Estimates, from a fitted model

# ML-estimated bandgap [eV]; ML-estimated bulk modulus [GPa]; ML-estimated highest phonon frequency [THz]
manganese iron selenide (Mn₀.₀₁Fe₀.₉₉Se₂): 1.0 117 9.4
Pb₀.₈Si₀.₂Se₀.₂Te₀.₈: 0.55 32.2 7.0
Al₀.₀₂Cd₀.₉Sb₀.₁Te₀.₉₈: 1.3 38.1 6.3
Ba₂Sb₀.₃₅As₁.₆₅S₅: 2.0 29.2 12
PbPB₃: 1.4 93 32
cerium samarium oxide (Ce₀.₇₂Sm₀.₂₈O₁.₉): 3.1 185 16
Ge₂Te₄Sb₂S: 0.65 39.4 6.9
barium magnesium palladium selenide (Ba₂MgPd₃Se₆): 0.9 40.5 8.6
Ga3In2Cu2S2O5: 1.7 105 20
CsLi₂Cl₁.₀₂Br₁.₉₈ (#60): 7.0 17.7 9.6
magnesium copper tin oxide (Mg₀.₃Cu₀.₇Sn₂O₅): 2.8 175 23
RbH₃S₂O₆: 6.6 15.3 68
TiBa₃Te₄S (#140): 0.9 29.7 10
Sc₁.₆₂As₀.₃₈S₃: 1.8 63 12
Ga₃Cu₇O₉F₅: 2.5 107 23
Ca3ZnSeO6 (R-3c): 4.5 92 23
InH2HgCl2: 3.7 13.6 50
AlAs₀.₁P₀.₉ (#216): 2.3 88 14
Pb2MoSeO7 (P21): 3.4 46.0 28
AgRb₂IBr₂: 3.3 15.7 4.5
PtTl₃BrCl₆: 1.8 19.2 9.3
K6Ta0.44Nb3.56S25: 2.0 19.3 16
TbYbSe3 (Cmcm): 1.4 69 6.0
RuSeAs (#14): 1.0 135 10
Ba1.99Ca0.01NiWO6 (I4/m): 3.2 145 25
K2P2Pd0.98Ni0.02: 1.2 24.6 15
AsIO: 2.5 18.0 19
YbP₀.₉As₀.₁S₄: 2.3 37.7 17
CsP5SrO9: 6.0 32.4 35
BaCeLiS3: 2.4 49.6 11
strontium iridium oxide (Sr₄Ir₃O₁₀): 0.18 159 19
W0.96Sb0.04S2: 2.0 57 14